Approximate values from a learned model for possibly hypothetical materials:

CsLiMnCl4 [P2_1/m] | ML-r²SCAN+U+rVV10 | m_e*: 3.0 m₀
ScGa2Br5 [C2/c] | ML-r²SCAN+rVV10 | m_e*: 1.86 m₀